ML estimates (not simulated directly):

| compound | space group | functional | elastic shear modulus [GPa] |
|---|---|---|---|
| TiNb$_{6}$Cu$_{7}$Ru$_{4}$Pt$_{2}$ | P4/mmm | ML-r2SCAN | 72 |